These calculated values have been blurred a little, so none is exact.

For reference, the approximate HSE06 metastable E_CBM - E(2+/+) for a complex of a magnesium-on-gallium substitution and a nitrogen-on-oxygen substitution in monoclinic Ga₂O₃ (remark: Mg_Ga–N_O(+1) is lower with its parts further apart; Mg_Ga–N_O(+1) has rearranged away from the named sites; the host may rearrange around Mg_Ga–N_O(+1)) is 3.41 eV.
Entry for the P-on-Si defect in atomic layer 2 (site 1, next to 4 Si atoms) of the Si/amorphous Ni₀.₅₀Si₀.₅₀ junction, sample 3: approximate r2SCAN (Ansatz, on VASP's structure, k points: 4) energy of segregation from the bulk = -1.10 eV.
According to approximate HSE06, the binding energy (positive means attraction) for neutral pair from neutral constituents for a complex of a sodium-on-zinc substitution and a sodium-on-zinc substitution in ZnO (zinc oxide) (remark: a level of Na_Zn may be missing) equals 0.5 eV.
According to approximate r²SCAN, the 3D migration barrier for Arᵢ diffusion in GaSb (gallium antimonide) (neutral) equals about 1.4 eV.
For the metastable E(2+/+) - E_VBM of a complex of a fluorine-on-sulfur substitution and interstitial hydrogen in 2H-MoS₂, approximate r²SCAN yields 0.2 eV.
The approximate dielectric-dependent hybrid+SOC functional places the CBO (Ca₀.₅Pb₀.₅ZrO₃ relative to CaSnO₃) for calcium stannate/Ca₀.₅Pb₀.₅ZrO₃ on CaSnO₃(001) (remark: this method failed a lab check: barrier for electrons) at about 1.04 eV.
We consider the molybdenum–vacancy pair moving on the iridium sublattice in Ir, for which the approximate r²SCAN solute-vacancy binding energy (positive = attractive) is about -0.15 eV.
